Estimated by a model fitted to DFT

HfZrO4 (space group Pc), S_O substitutional defect directly beside a vacancy left by a missing Zr atom, an ordered alloy | estimated HSE06 (remark: shallow levels aren't counted) | +2/0 transition level relative to the CBM (downward) 3.32 eV
diamond cubic Si (space group Fd-3m), Pd_Si-Fe_i complex | estimated HSE06 | binding energy (positive if they attract) (Fermi level at the valence band's top) 0.3 eV
WSe2 (space group P63/mmc), H migration by the interstitial mechanism, bulk 2H, charge -1 | surrogate r2SCAN | diffusion barrier 1.01 eV
zinc-blende SiGe, one P atom in place of a host Ge atom directly beside the Cu_i defect, an ordered alloy | ML-predicted HSE06 (remark: shallow levels aren't counted) | charge transition level (+2/0) below the conduction band minimum 0.6 eV
litharge-type SnO, interstitial Cr next to interstitial K | ML-predicted HSE06 | binding energy (Fermi level at mid-gap) -0.21 eV
wurtzite GaN, first-neighbour pair formed by Na at an interstitial site and the C_i defect | ML-predicted HSE06 | binding energy (attraction positive) for C_i(-1) + Na_i(+1) → C_i–Na_i(0) 1.11 eV
monoclinic HfO2, Br-on-O substitution adjacent to a single Sc atom replacing Hf | estimated HSE06 | complex binding energy, Br_O(+1) + Sc_Hf(-1) → Br_O–Sc_Hf(0) 0.72 eV
InGaZnO4 (space group P2/m), Sc occupying one Ga site paired with a single Sb atom replacing Ga at nearest-neighbour distance, an ordered alloy | surrogate HSE06 | binding energy for E_F pinned at the valence band's top 0.07 eV
monoclinic Ga2O3, 1NN complex of F occupying one O site with interstitial Ga | ML-HSE06 | binding energy (positive if they attract) (Fermi level at mid-gap) -1.16 eV
4H-SiC, Mg on Si's site next to interstitial Mn | ML-estimated HSE06 | pair binding energy at total charge +2 2.29 eV
wurtzite AlN (space group P63mc), Ge on Al's site next to interstitial vanadium (V, which isn't a vacancy) | estimated HSE06 | binding energy Eb for Ge_Al⁺ + vanadiumᵢ⁰ → (Ge_Al-vanadiumᵢ)⁺ (positive means attraction) 0.55 eV
rhombohedral LaAlO3 (space group R-3c), complex of a vacant La site and a C_i interstitial | ML-predicted HSE06 (remark: shallow levels aren't counted) | -3/-4 level, VBM-referenced 5.01 eV
monoclinic ZrO2, first-neighbour pair formed by one Hf atom in place of a host Zr atom and a single Ni interstitial | ML-estimated HSE06 (remark: shallow levels aren't counted) | thermodynamic +2/+1 level above the valence band 2.2 eV
In2O3, Nb(In) diffusing via V(In) in charge state -3, bixbyite | estimated HSE06 | hopping barrier for long-range diffusion 2.87 eV
zinc-blende InP (space group F-43m), single Be atom replacing In in the first coordination shell of Te occupying one P site | ML-estimated HSE06 | binding energy (attraction positive) for Be_In(-1) + Te_P(+1) → Be_In–Te_P(0) 0.64 eV
α-quartz GeO2 (space group P3121), Fe on Ge's site next to a vacancy of Ge | ML-HSE06 | charge-neutral pair binding energy 1.33 eV